Estimates from a network trained on simulations for known or invented materials (not calculations):

formula & symmetry & functional & predicted energy band gap [eV] \\
\hline
Li3InO3 & P-31c & ML-DFT-HSE06 & 4.6 \\